Estimates from a network trained on simulations for materials that may not exist:

Crystal	Symmetry	Case	Functional	Remark	Result
a-Ag0.21Co0.18Sb0.61	-	-	ML-r2SCAN+rVV10	a learned potential made the glass	ρ 7.5 g/cm³
Ca solute in Mo at 650 K	-	-	ML-r2SCAN	-	GB segregation free energy -1.5 eV
rhombohedral SeTeZn2	R3m, rhombohedral	-	ML-r2SCAN	-	heat of formation -0.7 eV per atom
Fe (110)/single-layer TiS3 contact	-	-	ML-r2SCAN+rVV10 with HSE06 band edges	this method failed a lab check	n-type Schottky barrier height 0.1 eV
CoAl (110)/B-ended NbB2 (0001) interface	-	-	ML-r2SCAN+rVV10	this method failed a lab check	interfacial cleavage energy 4.0 J/m2
orthorhombic CaCdSSe	Pna2_1, orthorhombic	-	ML-HSE06	-	estimated band gap Eg 2.9 eV
Fe (110) grown on Y2O3 (110), lattice match 2	-	-	ML-r2SCAN+rVV10	this method failed a lab check	work of separation (WoS) 1.5 J/m2
Zn (0001)/GaPO4 (01−12) interface	-	-	ML-r2SCAN+rVV10	this method failed a lab check	interfacial cleavage energy 0.5 J/m2
a-Ga0.18S0.82	-	-	ML-r2SCAN+D3	a learned potential made the glass	energy of formation (E_form) -0.2 eV per atom
a-La0.44Mg0.35Si0.21O1.43	-	-	ML-r2SCAN	a learned potential made the glass	dielectric constant κ (static) 16
triclinic K4O3Zn	P-1, triclinic	-	ML-r2SCAN	-	electron effective mass 0.4 m₀
a-ZrSrLaOxNy (Zr:Sr:La = 52:33:15, O:N = 74:26)	-	-	ML-r2SCAN	a learned potential made the glass	dielectric constant κ (static) 20
monoclinic AgCrIO6	Pc, monoclinic	(010) slab	ML-r2SCAN+U	-	E_vac − E_VBM 6.7 eV
orthorhombic Cu2Hf2O5	Immm, orthorhombic	(101) slab	ML-r2SCAN	-	E_vac − E_VBM 4.8 eV
crystalline Ag3Ti on amorphous ZrO2 with 7 O/nm² between them	-	-	ML-r2SCAN	a learned potential made the glass; this method failed a lab check	effective work function 4.4 eV
tetragonal BiGa2P	I-42d, tetragonal	point defect H_i	an ML model of the study of a defect (r2SCAN+rVV10, against HSE06's band edges)	further charges may be stable	defect formation energy at mid-gap under the most favorable growth conditions 1.7 eV
Cs2NdTbTe4	P2/c	-	ML-r2SCAN	-	hole effective mass mh* 0.6 m₀
hexagonal Bi2La6Pd	P-62m, hexagonal	-	ML-r2SCAN+rVV10	-	unscreened plasma frequency 1.7 eV
orthorhombic B4Ba2Cr2O19Ti4	Pmn2_1, orthorhombic	-	ML-r2SCAN+U	-	electron effective mass 6 m₀
a-GaZrOxNy (Ga:Zr = 81:19, O:N = 50:50)	-	-	ML-r2SCAN with HSE06's shift	a learned potential made the glass; this method failed a lab check	estimated Tauc bandgap Eg 3.0 eV
spinel cobalt orthogermanate	-	point defect V_O (q = 0), μ_O at the O-rich limit	ML-r2SCAN+U	-	ΔEf 4.1 eV
monoclinic Ge3K2Sr14Te9	P2, monoclinic	-	ML-HSE06	-	high-frequency dielectric constant ε∞ 6.9
orthorhombic B2Rb2S21Sn7Sr14Te14	Cmcm, orthorhombic	(010) slab	ML-r2SCAN+rVV10	-	surface energy γ 0.2 J/m2
amorphous Ta55Al45 oxynitride with 36% N	-	-	an ML model of a learned potential	-	ρ 6.1 g/cm³